Estimated by a model fitted to DFT

## C2/m TaSb2(10-1) on P63/mmc Mo2GaC(0001)
ML-predicted r2SCAN+rVV10 results
work of separation: 2.7 J m⁻²